Machine-learning estimates, not calculations

| Formula | Space group | Case | Theory | Remark | Result |
|---|---|---|---|---|---|
| α-quartz SiO2 | - | S_O substitution beside Hf in place of one Si atom | estimated HSE06 | shallow levels aren't counted | E_C − ε(+3/+2) 7.31 eV |
| β-Ga2O3 | - | Ag_Ga-F_i complex | estimated HSE06 | shallow levels aren't counted | +1/0 thermodynamic level below the CBM 3.56 eV |
| bulk 2H-MoS2 | - | Nb-on-Mo substitution as a nearest neighbour of Zn on the Mo sublattice | ML-HSE06 | shallow levels aren't counted | -2/-3 level below the conduction band minimum 0.27 eV |
| crystalline InGaZnO4, with Ga and Zn ordered in rows | - | P on the Ga sublattice and Fe at a site normally held by Zn side by side | surrogate HSE06 | shallow levels aren't counted | depth of the +3/+2 level below the CBM 1.56 eV |
| zinc-blende ZnS | - | V_Zn-O_i pair | ML-HSE06 | shallow levels aren't counted | 0/-1 transition level relative to the CBM (downward) 2.17 eV |
| MgO | Fm-3m | one Sb atom in place of a host Mg atom directly beside Zn at a site normally held by Mg | estimated HSE06 | shallow levels aren't counted | ε(+3/+2) measured down from the conduction band edge 3.7 eV |
| wurtzite ZnO | - | one Cu atom in place of a host Zn atom directly beside a single F interstitial | estimated HSE06 | shallow levels aren't counted | charge transition level (+1/0) below the conduction band minimum 2.34 eV |
| sinoite (Si2N2O) | - | nearest-neighbour pair of an empty Si lattice site and Be substituting for Si | estimated HSE06 | shallow levels aren't counted | E_C − ε(-2/-4) 2.99 eV |
| litharge-type SnO | - | 1NN complex of the Cr interstitial with the Y-on-Sn substitution | estimated HSE06 | shallow levels aren't counted | transition level below conduction band (+3/+2) 0.41 eV |
| wurtzite GaN | - | Li_i interstitial next to interstitial nitrogen | ML-estimated HSE06 | shallow levels aren't counted | +1/0 transition level relative to the CBM (downward) 1.48 eV |
| theta-Al2O3 | C2/m | C_Al-Mo_Al pair | surrogate HSE06 | shallow levels aren't counted | charge transition level (0/-1) below the conduction band minimum 1.89 eV |
| c-Si | - | Cr_i-Cr_i pair | estimated HSE06 | shallow levels aren't counted | +1/0 level below the conduction band minimum 0.15 eV |
| zinc-blende GaAs | F-43m | nearest-neighbour configuration of a single K atom replacing Ga and a single Y atom replacing Ga | ML-estimated HSE06 | shallow levels aren't counted | transition level below conduction band (-1/-2) 0.78 eV |
| GaSb-I | - | substitutional P on the Ga site in the first coordination shell of the C-on-Ga substitution | surrogate HSE06 | shallow levels aren't counted | transition level below conduction band (+3/+1) 0.67 eV |
| zinc-blende GaP | F-43m | N_i-Na_i complex | ML-predicted HSE06 | shallow levels aren't counted | transition level below conduction band (+1/0) 1.72 eV |
| antiferrodistortive SrTiO3 | - | Mn substituting for Ti adjacent to Zr substituting for Ti | ML-HSE06 | shallow levels aren't counted | +1/0 transition level relative to the CBM (downward) 2.6 eV |